Estimates, from a fitted model

# ML-estimated fundamental band gap [eV]
Cl11CrCsNb3 | 1.06
CuAl0.95Fe0.05Br4 | 3.71
Zn2SiSe4 | 2.96
monoclinic K4CaP6O18 (space group C2/c) | 7.28
YH12N3O15 | 4.64
scandium triiodide (ScI3) | 2.76
Rb3Ta2SSe11 | 1.66
YP0.15Sb0.85Pt | 0.22
Mg0.54Mn0.46SiN2 | 3.82
AgIn5O8 | 2.83
ZnAgO | 1.57
CsFeClF2 | 3.55
BaGaAl0.98In0.02S4 | 4.19
DyHS | 2.50
Cd0.86Mg0.14Se | 2.04
Fe0.01Al1.99O3 | 6.47